Estimated by a model fitted to DFT

Task: estimate the ML-estimated r2SCAN+rVV10 result for the aluminum(110)/copper(I) sulfide (100) interface (remark: this method failed a lab check: work of separation).
Answer: work of separation 1.25 J/m²

Q: What does ML-estimated r2SCAN+rVV10 give for the potassium(100)/NbIr3(100) interface?
A: The work of separation is 1.62 J/m².

Q: What does ML-estimated r2SCAN+rVV10 give for I41/amd YSi2(001) on C2/c Ba2ZnO3(001) (remark: this method failed a lab check: work of separation)?
A: The work of separation is 1.3 J/m².

Task: estimate the ML-estimated r2SCAN+rVV10 result for cerium(111) on top of cadmium fluoride (111) (remark: this method failed a lab check: a work of adhesion's change between two substrates).
Answer: work of separation 2.83 J/m²

Task: estimate the ML-estimated r2SCAN+rVV10 result for P63/mmc Ta3AlC2(0001) on P4/mbm Nb3Si2(110).
Answer: work of separation 4.69 J/m²

Q: What does ML-estimated r2SCAN+rVV10 give for Hf(0001) on CaO(110) (rock salt structure) (remark: this method failed a lab check: a work of adhesion's change between two substrates)?
A: The work of separation is 2.14 J/m².

Task: estimate the ML-estimated r2SCAN+rVV10 result for the Nb5Se4(100)/SiGe(110) interface (remark: this method failed a lab check: work of separation).
Answer: work of separation 1.02 J/m²

Task: estimate the ML-estimated r2SCAN+rVV10 result for Cmc21 Ca3Ti2O7(100) on I4/mmm Sr2TiO4(001).
Answer: work of separation 1.85 J/m²

Q: What does ML-estimated r2SCAN+rVV10 give for the PdCu3(100)/Y3TaO7(010) interface (remark: this method failed a lab check: work of separation)?
A: The work of separation is 1.04 J/m².

Task: estimate the ML-estimated r2SCAN+rVV10 result for the cobalt monoboride (110)/YCuO2(11-20) interface (remark: this method failed a lab check: work of separation).
Answer: work of separation 2.26 J/m²

Task: estimate the ML-estimated r2SCAN+rVV10 result for the tin(110)/cadmium germanium arsenide (110) interface (remark: this method failed a lab check: work of separation).
Answer: work of separation 0.84 J/m²